Estimated by a model fitted to DFT

- monoclinic HfO2 [P21/c], W on Hf's site next to interstitial Be: ML-HSE06 binding energy (positive means attraction) for (W_Hf–Be_i)[-1] from W_Hf[-1] + Be_i[0] 0.76 eV